Approximate values from a learned model for materials that may not exist (not first-principles results)

Crystal & Symmetry & System & Functional & Remark & Result \\
\hline
CsBaLiAl$_{3}$Bi$_{4}$Ir$_{4}$ & P4/mmm, No. 123 & - & ML-r²SCAN & - & shear elastic modulus 25.9 GPa \\
amorphous AlTiLaO$_{x}$ (Al:Ti:La = 72:15:13) & - & - & ML-r2SCAN+rVV10 & a learned potential made the glass & formation energy -3.34 eV/atom \\
Ag$_{4}$HgGe$_{2}$S$_{7}$ & Cc, No. 9 & H$_{\mathrm{i}}$, at the allowed chemical potentials that minimize its formation energy & ML-r2SCAN with HSE06 band edges & further charges may be stable & defect formation enthalpy with the Fermi energy at midgap 0.77 eV \\
corundum-structured In$_{2}$O$_{3}$ (0001) with a Ta (110) overlayer & - & - & ML-r2SCAN+rVV10 & this method failed a lab check & interfacial cleavage energy 2.83 J/m^2 \\
ScTi$_{3}$Ge$_{3}$Ir$_{8}$Pd & R3m, No. 160 & - & ML-r²SCAN & - & heat of formation -0.71 eV/atom \\
ScHf$_{2}$B$_{2}$ & I4/mmm, No. 139 & - & ML-r²SCAN & - & estimated E$_{gap}$ 0.00 eV \\
Sr$_{8}$Li$_{2}$Nb$_{16}$O$_{49}$ & C2/m, No. 12 & - & ML-r²SCAN & - & heat of formation -3.06 eV/atom \\
LiSr$_{2}$O$_{2}$Cl & P321, No. 150 & - & ML-r²SCAN & - & m$_{h}$* 7.9 mₑ \\
RbThCu4 & F-43m & (100) surface & ML-r²SCAN & - & vacuum work function 2.48 eV \\
CaTiO$_{3}$ (100) with a Zn (0001) overlayer & - & - & ML-r2SCAN+rVV10 with HSE06 band edges & - & electron barrier height 0.19 eV \\
Sc$_{7}$Te$_{10}$S$_{3}$ & P4$_{2}$/n, No. 86 & - & ML-r2SCAN+rVV10 & - & estimated E$_{gap}$ 0.00 eV \\
BaIn$_{2}$P$_{2}$(10-10) & P6$_{3}$/mmc, No. 194 & from the bulk band edges & ML-r²SCAN & - & ionisation energy 2.52 eV \\
MgF$_{2}$ (101) with a Cd (0001) overlayer & - & - & ML-r2SCAN+rVV10 & this method failed a lab check & interfacial cleavage energy 0.35 J/m^2 \\
TiTe$_{2}$/monolayer BiOCl junction & - & - & ML-r2SCAN+rVV10 & - & work of separation without relaxation 0.22 J/m^2 \\
GeSiS & P-1, No. 2 & N$_{\mathrm{Ge}}$ & ML-HSE & further charges may be stable & E(1+/0) - E$_{VBM}$ 0.24 eV \\
Si$_{12}$S$_{23}$ & P1, No. 1 & V$_{\mathrm{Si}}^{0}$, Si-rich growth conditions & ML-r²SCAN & - & defect formation enthalpy ΔH$_{f}$ 1.58 eV \\
Ca3Hf2Mo3S12 & Pnma & - & ML-r²SCAN & - & compression modulus 69 GPa \\
diarsenic pentoxide (As$_{2}$O$_{5}$) & Pnma, No. 62 & - & ML-r2SCAN and r2SCAN+rVV10 & - & static dielectric constant 8.7 \\
C & P63/mmc & dilute Y solute & ML-r2SCAN+rVV10 & - & heat of solution ΔH$_{sol}$ from the pure element 6.16 eV \\
amorphous Ge–Sb–Te (37 at.% Ge, 30 at.% Sb and 33 at.% Te) & - & - & ML-r2SCAN+rVV10 & a learned potential made the glass & volumetric mass density 5.71 g/cm^3 \\
Li$_{3}$BaHoO$_{4}$(001) & C2/m, No. 12 & - & ML-r²SCAN & 4f levels left out & ionisation energy 3.41 eV \\
Nb$_{3}$Si$_{2}$B$_{2}$ & Cmmm, No. 65 & - & ML-r²SCAN & - & ρ(300 K) 26.6 uOhm cm \\
La$_{2}$SiO$_{5}$ (100) with a Cu$_{3}$Au (111) overlayer & - & - & ML-r2SCAN+rVV10 with HSE06 band edges & - & electron barrier height 3.01 eV \\
Cs$_{2}$Ga$_{2}$PtSe$_{5}$S & P-1, No. 2 & - & ML-HSE & - & estimated E$_{gap}$ 2.23 eV \\